Surrogate-model predictions

estimated r2SCAN+rVV10 gives the LaPO4(010)/Re(0001) interface (remark: this method failed a lab check: a work of adhesion's change between two substrates) a separation work of 0.64 J/m².